ML-r2SCAN+rVV10 predicts that a-AlSiS (atomic ratio Al:Si:S = 43:33:24) (remark: a learned potential made the glass) has a ΔE_f of -0.38 eV per atom.
ML-r2SCAN+rVV10 gives the ScAl3 (100) [Pm-3m]/OsP2 (101) [Pnnm] interface (remark: this method failed a lab check) an interface separation energy of 3.20 J/m2.
ML-r²SCAN predicts that a NbAl gate on SiO2 (remark: a learned potential made the glass; this method failed a lab check) has an effective work function of 4.02 eV.
ML-r2SCAN+rVV10 with HSE06 band edges predicts that the Bi2O2Se (112) [I4/mmm]/BaSnO3 (110) [Pm-3m] interface has a VBM of the film relative to the substrate of 1.86 eV.
ML-GGA-PBEsol predicts that Sr12La6Y2Si3Ge9 [P4/mbm, #127] has an electron-phonon resistivity at 300 K of 198 μΩ-cm.
ML-RPBE gives the (111) face of TaVB [Cmcm, #63] a nitrogen adsorption energy calculated with the RPBE functional of -2.02 eV.
ML-RPBE predicts that the (100) face of CeRhSi3 [I4mm, #107] has an oxygen adsorption energy calculated with the RPBE functional of -1.69 eV.
ML-r²SCAN gives a-SiO2/a-HfO2 (oxide layer: 75% Ca + 25% Rb) (remark: a learned potential made the glass; this method failed a lab check; the HfO2 is largely crystalline) a V_t shift of -1.215 V.
an ML model of the study of a defect (r2SCAN+rVV10, against HSE06's band edges) gives an Ag interstitial in ZnSnAsP [I212121, #24] (remark: further charges may be stable) a defect formation energy at mid-gap under the most favorable growth conditions of 1.67 eV.
ML-HSE predicts that the Fe vacancy in La3MnFeSe7 [P63, #173] (remark: further charges may be stable) has a (+1/0) level relative to the valence band maximum of 0.44 eV.
ML-r2SCAN+rVV10 gives Ba2MgRh [R3m, #160] a predicted energy band gap of 0.00 eV.
ML-r²SCAN gives Ba2Al2Se5 [Pbca] a bulk modulus of 33.3 GPa.
ML-HSE predicts that GeCd3O2(OH)4F2 [P2/m] has a predicted energy band gap of 3.51 eV.
ML-r²SCAN predicts that amorphous SiO2/HfO2 with an oxide layer of 75% Nb and 25% Sn (remark: a learned potential made the glass; this method failed a lab check; the HfO2 is largely crystalline) has a V_t shift of -0.217 V.
ML-GGA-PBEsol predicts that the (210) face of Cu2HfGa [Fm-3m, #225] has a specific surface energy of 1.94 J/m2.
ML-r²SCAN gives Al4B6S5O10 [P-3m1, #164] (at 300 kelvin) a lattice contribution to thermal conductivity in the isotopically pure limit of 16.7 W/mK.